LaYRuCu [F4̄3m, cubic]
functional: ML-DFT (r2SCAN)
intrinsic resistivity at 300 K: 26 μΩ-cm

Sc₅BiS₄ [C2/m, monoclinic]
functional: ML-DFT (r2SCAN)
bulk elastic modulus: 91 GPa

V3GaB8 [P-6m2]
functional: ML-DFT (r2SCAN)
bulk elastic modulus: 232 GPa

a-GeSiTe (atomic ratio Ge:Si:Te = 39:20:41)
functional: ML-r2SCAN+rVV10
remark: a learned potential made the glass
gravimetric density: 4.9 g/cm^3